To the reader: each result here is what a machine-learned model estimates the named functional would give, not a calculation or measurement. Some random noise has been added.

The surrogate HSE06 data give the association energy (isolated defects minus complex) for neutral defects for the vanadium interstitial complexed with a C atom occupying an O lattice site in ferroelectric orthorhombic hafnium dioxide as 5.4 eV.
We consider the nickel–vacancy complex (Ni_Hf–Va_Si) in hafnon (HfSiO4), for which the surrogate HSE06 binding energy (positive if they attract) (between neutral defects) is about 0.42 eV.
What does surrogate HSE06 give for the Eb (neutral pair from neutral constituents, isolated defects minus complex) of an O–Cr defect pair (O_N–Cr_i) in h-boron nitride (P63/mmc, no. 194)? 1.2 eV.
Note on the (H_O–Ni_Ce) defect complex in fluorite ceric oxide: binding energy (neutral defects, isolated defects minus complex) with surrogate HSE06 is about 0.2 eV.
The short answer is that the surrogate HSE06 pairing energy (neutral pair from neutral constituents, energy cost of separating the pair) for the Pd-Ti pair (Pd(Al)–Ti(Al)) in wurtzite aluminium nitride is 1.5 eV.
The value we adopt for the surrogate HSE06 binding energy of the complex (energy cost of separating the pair) for neutral pair from neutral constituents of Ag on Sr's site next to Ru on Sr's site in tetragonal SrTiO3 (I4/mcm) is 2.7 eV.
